README: all listed values are machine-learned estimates of what the stated method would give and should not be cited as calculations or measurements. Some random noise has been added.

The ML-estimated HSE06 number for the pair binding energy (energy of the isolated neutral defects minus that of the neutral pair) of the Mg_Ge substitutional defect adjacent to a single Ta interstitial in SiGe (F-43m) is 2.2 eV.
In the case of Zr on the Ge sublattice with Sr on a host lattice site as its nearest neighbour in Ge (Fd-3m), the defect-pair binding energy (all species neutral, positive for attraction) from ML-estimated HSE06 is 2.42 eV.
The ML-estimated HSE06 value of the interstitial trapping energy for an interstitial Zn atom held at the vacancy-dopant cluster B2V in germanium (remark: all defects neutral) is 4.8 eV.
Based on ML-estimated HSE06, the pair binding strength (energy by which the neutral pair lies below its separate neutral constituents) for substitutional Zn on the Si site as a nearest neighbour of one Nb atom in an interstitial position in Si (Fd-3m) is estimated at about 2.1 eV.
Applied to the complex formed when the Al interstitial joins a vacancy whose nearest neighbours include three N in Si (Fd-3m) (remark: all defects neutral), ML-estimated HSE06 gives the incremental interstitial binding energy as about 2.71 eV.
At the ML-estimated HSE06 level, the pair binding energy for the Hf interstitial and Ru on the Ge sublattice on neighbouring sites in germanium (remark: all defects neutral) is 1.9 eV.
The ML-estimated HSE06 value of the trapping energy (energy released when the neutral cluster binds one more neutral interstitial) for an interstitial Na atom trapped by a vacancy whose nearest neighbours include one S in Si (Fd-3m) is 2.1 eV.
Method: ML-estimated HSE06; property: binding energy (separated minus paired, all defects neutral); structure: one vanadium atom in an interstitial position in the first coordination shell of Ge at a site normally held by Si in Si (Fd-3m); value: about 0.3 eV.
In the case of SiGe (F-43m) containing the P-on-Si substitution and one S atom in place of a host Si atom as nearest neighbours (remark: all defects neutral), the pair binding energy from ML-estimated HSE06 is about 0.82 eV.
The value we adopt for the ML-estimated HSE06 interstitial detachment energy (cost of moving the added interstitial far from the cluster, all species neutral) of the vacancy-centred As2V cluster in Ge (Fd-3m) with interstitial C attached is about 2.7 eV.
Here the cumulative binding energy for a single NZn3V defect in silicon (remark: all defects neutral) is given by ML-estimated HSE06 as about 7.6 eV.
For the nearest-neighbour pair of Ru on the Si sublattice and substitutional Pt on the Si site in SiGe, we find the ML-estimated HSE06 defect binding energy (pair and separate parts all uncharged, positive means bound) to be 0.10 eV.
